Learned estimates of DFT results for real and hypothetical materials (not simulated directly)

Calculations on the SrZrO$_{3}$(100) (Pm$\bar{3}$m)/LiCl(100) (Fm$\bar{3}$m) interface with ML-r2SCAN+rVV10 (remark: this method failed a lab check) yield a work of interfacial separation of 1.0 J m-2.
Calculations on Fm-3m HfN(100) on P213 RuSi(100) with ML-r2SCAN+rVV10 (remark: this method failed a lab check) yield a work of interfacial separation of 3.3 J m-2.
Calculations on the Cu$_{2}$WS$_{4}$(001) (I$\bar{4}$2m)/Cs$_{2}$Se$_{3}$(110) (Cmc2$_{1}$) interface with ML-r2SCAN+rVV10 (remark: this method failed a lab check) yield a work of interfacial separation of 0.2 J m-2.
Calculations on the SiC(110) (F$\bar{4}$3m)/GaPO$_{4}$(0001) (P3$_{1}$21) interface with ML-r2SCAN+rVV10 (remark: this method failed a lab check) yield a work of interfacial separation of 2.5 J m-2.
Calculations on the Sc$_{2}$C(0001) (P$\bar{3}$m1)/NbSi$_{2}$(0001) (P6$_{2}$22) interface with ML-r2SCAN+rVV10 (remark: this method failed a lab check) yield a work of interfacial separation of 3.4 J m-2.
Calculations on the BiTi$_{8}$O$_{7}$(010) (Cmmm)/Pd(111) (Fm$\bar{3}$m) interface with ML-r2SCAN+rVV10 (remark: this method failed a lab check) yield a work of interfacial separation of 3.2 J m-2.
Calculations on the SrN$_{6}$(011) (Fddd)/CdSe(110) (F$\bar{4}$3m) interface with ML-r2SCAN+rVV10 (remark: this method failed a lab check) yield a work of interfacial separation of 0.4 J m-2.
Calculations on the Lu$_{2}$SiO$_{5}$(20$\bar{1}$) (C2/c)/LaAlO$_{3}$(110) (Pm$\bar{3}$m) interface with ML-r2SCAN+rVV10 (remark: this method failed a lab check) yield a work of interfacial separation of 1.8 J m-2.
With ML-r2SCAN+rVV10, we obtain for the YCuS$_{2}$(101) (Pnma)/GdAlO$_{3}$(100) (Pnma) interface (remark: this method failed a lab check) a work of interfacial separation of 1.2 J m-2.
With ML-r2SCAN+rVV10, we obtain for the Y$_{2}$C(0001) (R$\bar{3}$m)/AlGa$_{3}$N$_{4}$(010) (Cm) [wurtzite (11-20)] interface (remark: this method failed a lab check) a work of interfacial separation of 2.5 J m-2.
Calculations on the SiO$_{2}$(100) (P4$_{1}$2$_{1}$2)/PtS$_{2}$(0001) (P$\bar{3}$m1) interface with ML-r2SCAN+rVV10 (remark: this method failed a lab check) yield a work of interfacial separation of 0.7 J m-2.
With ML-r2SCAN+rVV10, we obtain for the MgB$_{2}$(0001) (P6/mmm)/SnO$_{2}$(100) (P4$_{2}$/mnm) interface (remark: this method failed a lab check) a work of interfacial separation of 3.7 J m-2.
Calculations on I4/mmm Ca2ZnN2(001) on P21/c TaON(11-1) with ML-r2SCAN+rVV10 (remark: this method failed a lab check) yield a work of interfacial separation of 1.0 J m-2.
With ML-r2SCAN+rVV10, we obtain for the KZnF$_{3}$(110) (Pm$\bar{3}$m)/AlGaN$_{2}$(100) (Pmc2$_{1}$) [wurtzite (11-20)] interface, fit 2 (remark: this method failed a lab check) a work of interfacial separation of 1.8 J m-2.
With ML-r2SCAN+rVV10, we obtain for the CoF$_{2}$(100) (P4$_{2}$/mnm)/InSe(0001) (P$\bar{6}$m2) interface (remark: this method failed a lab check) a work of interfacial separation of 0.2 J m-2.
Calculations on P-6m2 WN(10-12) on Fd-3m La2Zr2O7(110) with ML-r2SCAN+rVV10 (remark: this method failed a lab check) yield a work of interfacial separation of 1.6 J m-2.
With ML-r2SCAN+rVV10, we obtain for Cc Cu2SiS3(010) on I4/mmm Ca4Sb2O(001) (remark: this method failed a lab check) a work of interfacial separation of 0.6 J m-2.
Calculations on the Nd$_{2}$O$_{2}$Se(01$\bar{1}$1) (P$\bar{3}$m1)/Pt$_{5}$Se$_{4}$(001) (P2$_{1}$/c) interface with ML-r2SCAN+rVV10 (remark: this method failed a lab check) yield a work of interfacial separation of 0.8 J m-2.
Calculations on R32 Ni3Se2(01-12) on Pm-3m Ca3SnO(110) with ML-r2SCAN+rVV10 (remark: this method failed a lab check) yield a work of interfacial separation of 1.4 J m-2.
With ML-r2SCAN+rVV10, we obtain for P-3m1 MgI2(0001) on Fm-3m TiC(100) (remark: this method failed a lab check) a work of interfacial separation of 0.3 J m-2.
With ML-r2SCAN+rVV10, we obtain for the ZnGa$_{2}$Te$_{4}$(100) (I$\bar{4}$)/LaP(100) (Fm$\bar{3}$m) interface (remark: this method failed a lab check) a work of interfacial separation of 0.4 J m-2.
Calculations on the PtSn$_{2}$(111) (Fm$\bar{3}$m)/SiO$_{2}$(01$\bar{1}$1) (P3$_{2}$21) interface with ML-r2SCAN+rVV10 (remark: this method failed a lab check) yield a work of interfacial separation of 0.9 J m-2.
With ML-r2SCAN+rVV10, we obtain for the PdGe(101) (Pnma)/CuS(0001) (P6$_{3}$/mmc) interface (remark: this method failed a lab check) a work of interfacial separation of 1.6 J m-2.
Calculations on the Pt(110) (Fm$\bar{3}$m)/BaMg$_{2}$Sb$_{2}$(0001) (P$\bar{3}$m1) interface, fit 2 with ML-r2SCAN+rVV10 (remark: this method failed a lab check) yield a work of interfacial separation of 3.0 J m-2.
Calculations on the TiO$_{2}$(100) (P4$_{2}$/mnm)/MgTe(10$\bar{1}$0) (P6$_{3}$mc) interface with ML-r2SCAN+rVV10 (remark: this method failed a lab check) yield a work of interfacial separation of 0.7 J m-2.
With ML-r2SCAN+rVV10, we obtain for the YSi$_{2}$(11$\bar{2}$0) (P6/mmm)/Ca(100) (Fm$\bar{3}$m) interface, fit 2 (remark: this method failed a lab check) a work of interfacial separation of 1.4 J m-2.
Calculations on the AlGaN$_{2}$(010) (Pmc2$_{1}$) [wurtzite (10-10)]/BaO(100) (Fm$\bar{3}$m) interface with ML-r2SCAN+rVV10 (remark: this method failed a lab check) yield a work of interfacial separation of 1.3 J m-2.
Calculations on Pm-3m SrMg(100) on P42/mnm GeO2(100) with ML-r2SCAN+rVV10 (remark: this method failed a lab check) yield a work of interfacial separation of 2.9 J m-2.
With ML-r2SCAN+rVV10, we obtain for the ZnWO$_{4}$(110) (P2/c)/Ga$_{2}$O$_{3}$(100) (C2/m) interface (remark: this method failed a lab check) a work of interfacial separation of 0.7 J m-2.
Calculations on the MgPd(110) (Pm$\bar{3}$m)/PtS(100) (P4$_{2}$/mmc) interface with ML-r2SCAN+rVV10 (remark: this method failed a lab check) yield a work of interfacial separation of 2.2 J m-2.
Calculations on I4/mcm CuAl2(211) on P-3m1 Er2O2Se(01-11) with ML-r2SCAN+rVV10 (remark: this method failed a lab check) yield a work of interfacial separation of 1.0 J m-2.
With ML-r2SCAN+rVV10, we obtain for the Na$_{2}$Te(110) (Fm$\bar{3}$m)/Ho$_{2}$O$_{2}$Se(0001) (P$\bar{3}$m1) interface (remark: this method failed a lab check) a work of interfacial separation of 0.4 J m-2.